Estimates for ideal, clean interfaces

Lu(10-10) on CrB4(100) / estimated r²SCAN+rVV10 / work of separation (WoS) 5.18 J m⁻²
V2AlC(10-10) on NdSe(100) / estimated r²SCAN+rVV10 / work of separation (WoS) 1.35 J m⁻²
Mg2Sn(111) on LiCoO2(0001) / estimated r²SCAN+rVV10 / work of separation (WoS) 1.31 J m⁻²
Sr2TiO4(001) on Cs2HgO2(001) / estimated r²SCAN+rVV10 / work of separation (WoS) 0.26 J m⁻²
TaAs(101) on Ti(10-11) / estimated r²SCAN+rVV10 / work of separation (WoS) 4.32 J m⁻²
PbBr2(001) on Mg3Sb2(10-11) / estimated r²SCAN+rVV10 / work of separation (WoS) 0.55 J m⁻²
Pd(100) on HgIn(10-14) / estimated r²SCAN+rVV10 / work of separation (WoS) 3.12 J m⁻²
V(110) on FeNi3(111) / estimated r²SCAN+rVV10 / work of separation (WoS) 5.5 J m⁻²